Rough figures, taken from calculations and perturbed at random

| Crystal | Space group | System | Method | Remark | Result |
|---|---|---|---|---|---|
| wurtzite GaN | - | substitutional Be on the Ga site adjacent to substitutional Mn on the Ga site | approximate HSE | - | (−1/0) charge transition level above the VBM 1.16 eV |
| CaF2 | Fm-3m | Na migration by the vacancy mechanism, fluorite-type, on Ca's site, paired with a vacancy of Ca, charge -3 | approximate r²SCAN | The guest and the vacancy have formal charges of one sign, so they may repel, and be kept together only by the definition | Em (3D) 2.42 eV |
| zinc-blende SiGe | - | substitutional P on the Ge site adjacent to an interstitial H atom, an ordered alloy | approximate HSE | - | pair binding energy for p-type limit, EF = Ev (positive means attraction) 0.09 eV |
| zinc-blende InP | F-43m, no. 216 | indium–phosphorus divacancy | approximate HSE | - | (−2/0) charge transition level above the VBM 0.35 eV |